Estimates, from a fitted model

Columns: ML-estimated energy gap [eV]; ML-estimated melting point [K]; ML-estimated enthalpy of formation ΔH_f [eV/atom]; ML-estimated hardness [GPa]
Er₂Mo₂.₈₅W₀.₁₅O₁₂ is 3.29 1440 -2.61 4.36
Li₀.₉₇Na₀.₀₃AlO₂ is 7.68 1822 -3.08 6.2
LiMnC₃N₃ is 3.02 745 -0.10 2.65
Rb2NaScCl6 is 5.43 986 -2.37 0.98
P₂S₂.₉₈O₀.₀₂ is 3.04 557 -0.25 0.59
Mn₀.₉Zn₀.₁AgSeF is 2.08 1115 -1.26 1.49
Sr2ZrO4 is 5.24 2560 -3.51 6.8
Cs₀.₃Rb₀.₇SnI₃ is 1.49 651 -0.99 0.472
Ga2HgGeSe6 is 2.00 1055 -0.55 2.78
NdGa₀.₉Mg₀.₁O₃ is 4.87 1926 -3.10 9.9
Rb₄Sn(PO₃)₄ is 4.76 1022 -2.42 2.91
TlSr2YCo2O7 is 1.66 1698 -2.31 6.2
Zn0.25Be0.75I2 [I41/acd] is 4.57 729 -0.74 1.28
Gd₀.₈₅Tb₀.₁₅YS₃ is 2.18 1795 -2.35 3.05
Cs₂GaBi₂ is 0.52 790 -0.46 0.93
Na₁₃Mn₂HSe₉ is 2.49 1063 -1.13 0.96
SrHgGeTe₄ is 1.02 973 -0.63 1.38
TbPdSb is 0.21 1759 -1.22 4.59
LaGd₃AgI₁₃ is 2.97 880 -1.46 0.95
K₁.₆Tl₀.₄In₁₂Se₁₉ is 1.75 1108 -0.71 1.81
Ge0.17Pb0.9Se0.83O0.1 is 0.54 956 -0.48 0.94
Zn(AgO)₂ is 1.76 1135 -0.75 2.57
Sr₀.₂Pb₀.₈S is 1.19 1361 -0.89 1.17
TaTe₃F₁₁ is 3.19 580 -2.29 2.17